Estimates, from a fitted model

Columns: ML-estimated energy gap [eV]; ML-estimated zero-frequency dielectric constant
Cs2Si3In6Te14, 1.38 13
SnZr0.1Ti0.9Se3, 0.66 47
Cs2Ga4Te7, 1.46 10
KGeSb, 0.67 14
Cd0.99Ga0.01Sb0.06Te0.94, 1.36 11
BaAg6S4 [No. 52], 1.23 15
Sr3SnH2, 0.79 16
Cs4Sr3Te3S2, 3.18 9
Sb2SrS4, 1.78 28
DySbO4 [No. 15], 4.31 14
Y3AgSe5, 1.95 14
CrAg(AsSe3)2, 0.88 17
RbRu0.96Bi0.05Sb0.95, 0.56 13
Rb2Co3O4 [No. 13], 2.03 10
Ge11H5RuF2, 1.62 20
TeS, 1.38 19
KY0.7Eu0.3P2O7, 3.24 7.0
AsSSe2F6, 3.04 6.5
Ca2NiOs0.95Mo0.05O6, 0.37 18
TaCu2.94Li0.06Te4, 1.59 9
Li0.95Cu0.05MgSb, 1.16 16
Sr2Te2(PO5)3, 4.16 9
KNb0.91Ta0.09O3, 3.20 200
Cd5Ag3P3S14, 2.63 11